Surrogate-model predictions

Crystal & System & Method & Migration barrier [eV] \\
\hline
monoclinic HfO2 & migration of the Mn interstitial, q=+4 & ML-DFT (r2SCAN) & 2.77 \\
monoclinic ZrO2 & migration of the Cd interstitial, q=+2 & ML-DFT (r2SCAN) & 2.3 \\
bulk 2H-WSe2 & migration of the Pt interstitial, q=0 & estimated DFT (r2SCAN) & 1.27 \\
diamond-cubic C & diffusion of the S_{C}-Vac_{C} complex, q=+2 & estimated DFT (r2SCAN) & 7.79 \\
anatase TiO2 & migration of the Zr interstitial, q=+2 & ML-estimated hybrid DFT (HSE06) & 1.46 \\
GaAs & migration of the Cd interstitial, q=+2 & ML-estimated DFT (r2SCAN) & 0.41 \\
4H-SiC & diffusion of the H_{C}-Vac_{C} complex, q=-1 & ML-DFT (r2SCAN) & 3.19 \\
α-quartz GeO2 & migration of the C interstitial, q=-2 & surrogate DFT (r2SCAN) & 1.77 \\